Machine-learning estimates, not calculations

Formula, Method, Remark, Work of separation [J m⁻²]
Co(100) [Fm3̄m] with a WP₂(111) [Cmc2₁] overlayer, ML-estimated r²SCAN+rVV10, -, 3.35
Hf₃Te₂(001) [I4/mmm] with a NbB(111) [Cmcm] overlayer, ML-estimated r²SCAN+rVV10, -, 1.12
K₂SiF₆(110) [Fm3̄m] with a Cu₂SiSe₃(010) [Cc] overlayer, ML-estimated r²SCAN+rVV10, -, 0.32
Co₂FeAl(100) [Fm3̄m] with a Ni₃Se₂(101̄1) [R32] overlayer, ML-estimated r²SCAN+rVV10, -, 2.47
P63/mmc Ti2InN(0001) on P4/mmm FePt(101), ML-estimated r²SCAN+rVV10, -, 4.96
InGaSb₂(001) [P4̄m2] [zincblende (100)] with a V₃B₄(001) [Immm] overlayer, ML-estimated r²SCAN+rVV10, this method failed a lab check: work of separation, 2.7
PtO₂(010) [Pnnm] with a ZrB₂(101̄1) [P6/mmm] overlayer, ML-estimated r²SCAN+rVV10, this method failed a lab check: work of separation, 4.54
Sc₂C(0001) [P3̄m1] with a V₃Ge(100) [Pm3̄n] overlayer, ML-estimated r²SCAN+rVV10, -, 3.07
VFeSb(100) [F4̄3m] with a Ba₂SnO₄(001) [I4/mmm] overlayer, ML-estimated r²SCAN+rVV10, -, 1.49
V₈N(110) [P4₂/mnm] with a Mo₃B₂(201) [P4/mbm] overlayer, ML-estimated r²SCAN+rVV10, -, 4.91
In₂Ge₂O₇(110) [C2/m] with a Zn(0001) [P6₃/mmc] overlayer, ML-estimated r²SCAN+rVV10, this method failed a lab check: work of separation, 0.92
Cmcm ZrSi2(021) on F-43m BN(110), ML-estimated r²SCAN+rVV10, this method failed a lab check: work of separation, 1.13
Cu₂O(110) [Pn3̄m] with a SrF₂(110) [Fm3̄m] overlayer, ML-estimated r²SCAN+rVV10, -, 1.01
Fm-3m RbBr(100) on R-3m RbTmO2(0001), ML-estimated r²SCAN+rVV10, -, 0.17
PdCoO₂(0001) [R3̄m] with a Mo₅Si₃(110) [I4/mcm] overlayer, ML-estimated r²SCAN+rVV10, -, 5.43
AgAlTe₂(110) [I4̄2d] with a NbB₂(101̄1) [P6/mmm] overlayer, ML-estimated r²SCAN+rVV10, this method failed a lab check: work of separation, 0.97